Crystal, Functional, Remark, Ideal work of separation [J m-2]
hexagonal Mg (10-10)/hexagonal MnTe (0001) stack, ML-r2SCAN+rVV10, this method failed a lab check, 0.9
rhombohedral RbTmO2 (10-14)/cubic RbCl (100) stack, ML-r2SCAN+rVV10, this method failed a lab check, 0.3
cubic NaCl (100)/L12 NbIr3 (100) stack, ML-r2SCAN+rVV10, this method failed a lab check, 0.9
rhombohedral Ti2O3 (01-12)/tetragonal YSi2 (103) stack, ML-r2SCAN+rVV10, this method failed a lab check, 1.4
tetragonal AlInAs2 (100) [zincblende (110)]/orthorhombic BaI2 (001) stack, ML-r2SCAN+rVV10, this method failed a lab check, 0.4
cubic CdTe (110)/rhombohedral NiBr2 (0001) stack, ML-r2SCAN+rVV10, this method failed a lab check, 0.2
orthorhombic KAs (010)/trigonal SiO2 (01-11) stack, ML-r2SCAN+rVV10, this method failed a lab check, 1.0
"tetragonal ScVO4 (100)/bcc W (110) stack, fit 2", ML-r2SCAN+rVV10, this method failed a lab check, 2.1
zinc-blende BeTe (100)/cubic Pd13Te3 (100) stack, ML-r2SCAN+rVV10, this method failed a lab check, 2.4
cubic HfO2 (111)/γ′-Cu3Al (001) stack, ML-r2SCAN+rVV10, this method failed a lab check, 1.2
I4/mcm TlSe(100) on R3m ScSe(0001), ML-r2SCAN+rVV10, this method failed a lab check, 2.5
orthorhombic Gd3GaO6 (110)/rhombohedral Ga3PO7 (11-20) stack, ML-r2SCAN+rVV10, this method failed a lab check, 2.2
Pm-3m HoMg(100) on Fm-3m HoTe(100), ML-r2SCAN+rVV10, this method failed a lab check, 1.4
TiSi2 (010) (Cmcm)/cubic C (100) stack, ML-r2SCAN+rVV10, this method failed a lab check, 4.6
P6322 Ni3N(0001) on P63mc BeO(0001)A, ML-r2SCAN+rVV10, this method failed a lab check, 1.8
Fm-3m HfO2(110) on Pm-3n Mo3Ga(111), ML-r2SCAN+rVV10, this method failed a lab check, 2.7
P-3m1 SrMg2N2(0001) on P4/mbm KAlF4(001), ML-r2SCAN+rVV10, this method failed a lab check, 0.3
"Fm-3m AgCl(110) on F-43m Li2AgSb(110), fit 2", ML-r2SCAN+rVV10, this method failed a lab check, 1.2
cubic LaS (100)/hexagonal WC (10-11) stack, ML-r2SCAN+rVV10, this method failed a lab check, 2.3
hexagonal YGa2 (10-11)/fcc Pd (100) stack, ML-r2SCAN+rVV10, this method failed a lab check, 3.9
orthorhombic Fe3Al2Si4 (010)/cubic BaSnO3 (110) stack, ML-r2SCAN+rVV10, this method failed a lab check, 2.7
cubic RbMnF3 (100)/cubic GaN (110) stack, ML-r2SCAN+rVV10, this method failed a lab check, 1.4
orthorhombic BaZnOS (011)/cubic C (111) stack, ML-r2SCAN+rVV10, this method failed a lab check, 2.0
AlB2-type YbSi2 (11-21)/rhombohedral RbYS2 (10-11) stack, ML-r2SCAN+rVV10, this method failed a lab check, 0.6